These calculated values have been blurred a little, so none is exact

monoclinic HfO<sub>2</sub> [#14], Ta<sub>Hf</sub>–Ca<sub>Hf</sub> complex by approximate HSE06 (remark: the host may rearrange around Ca_Hf–Ta_Hf(+1)) -> transition level below conduction band (+1/-1) 4.42 eV
m-ZrO<sub>2</sub>, Y<sub>Zr</sub>–Ge<sub>Zr</sub> complex by approximate HSE06 -> transition level below conduction band (0/-1) 4.29 eV
α-Al2O3 [R-3c], interstitial O next to interstitial O by approximate HSE06 -> transition level below conduction band (+2/+1) 6.76 eV
HfZrO<sub>4</sub> [#7], Si<sub>Hf</sub>–C<sub>O</sub> complex, ordered alloy structure by approximate HSE06 -> transition level below conduction band (+1/-2) 1.86 eV